ML-r2SCAN meta-GGA gives Au1 S3 Sn1 Y1 (Cmcm, No. 63) an ion-clamped dielectric constant (r²SCAN) of 9.8. ML-HSE06 hybrid DFT gives Fr2 Li2 O4 Si1 (P-1, No. 2) an ε_∞ of 2.91. ML-r²SCAN and r²SCAN+rVV10 gives rubidium hexabromotellurate(IV) (Fm-3m, No. 225) an ε_∞ of 4.07. ML-HSE06 hybrid DFT predicts that manganese(III) hydrogen diphosphate (P21/c, No. 14) has an ε_∞ of 2.85. ML-r2SCAN meta-GGA predicts that Ba1 Hg1 Mg3 Te5 (P213, No. 198) has an ion-clamped dielectric constant (r²SCAN) of 6.48. ML-HSE06 hybrid DFT predicts that Al1 Mn2 O6 Sb1 (P21/c, No. 14) has an ε_∞ of 3.90. ML-HSE06 hybrid DFT gives F6 Ge2 Sr1 (C2/m, No. 12) an ε_∞ of 2.45. ML-HSE06, on the structure from r²SCAN+rVV10 gives Eu1 Li2 S4 Si1 (I-42m, No. 121) a high-frequency dielectric constant (HSE06) of 4.49. ML-r2SCAN meta-GGA gives yttrium cyanamide (P4/ncc, No. 130) an ion-clamped dielectric constant (r²SCAN) of 4.04. ML-r²SCANh predicts that Cd1 O4 Y2 (Fd-3m, No. 227) has an ε_∞ of 3.73. ML-HSE06 hybrid DFT gives Br2 Fe1 H7 O5 P1 (P21, No. 4) an ε_∞ of 2.66. ML-PBEsol+U predicts that Ba6 Ni5 O15 (R32, No. 155) has an ε_∞ of 6.63. ML-HSE06 hybrid DFT gives Ge1 Se6 Sr5 (C2/m, No. 12) an ε_∞ of 5.61. ML-r2SCAN meta-GGA gives InSiAsO6 (P312) an ion-clamped dielectric constant (r²SCAN) of 3.66. ML-HSE06 hybrid DFT predicts that Ag3BiTe3 (R3c) has an ε_∞ of 14.6. ML-r2SCAN meta-GGA gives Ba3 Nb4 O18 P2 (I41/amd, No. 141) an ion-clamped dielectric constant (r²SCAN) of 3.89. ML-HSE06 hybrid DFT gives YTl2Cd4BO10 (P-1) an ε_∞ of 4.53. ML-HSE06 hybrid DFT gives K2 O10 Te2 U1 (C2/m, No. 12) an ε_∞ of 3.18. ML-HSE06 hybrid DFT gives Ge8 K1 La1 S11 (Pmmn, No. 59) an ε_∞ of 7.04. ML-PBEsol+U predicts that Cu3 O4 Zn1 (Pm-3n, No. 223) has an ε_∞ of 8.4. ML-r2SCAN meta-GGA predicts that cobalt trichloride (I-43d, No. 220) has an ε_∞ of 5.06. ML-r2SCAN meta-GGA predicts that Lu1 Na1 O2 (R-3m, No. 166) has an ion-clamped dielectric constant (r²SCAN) of 3.37. ML-HSE06 hybrid DFT gives Ag1 Ba1 S3 Sc1 (Cmcm, No. 63) an ε_∞ of 6.21. ML-r2SCAN meta-GGA predicts that B1 In5 Lu6 O18 (Cm, No. 8) has an ε_∞ of 4.01.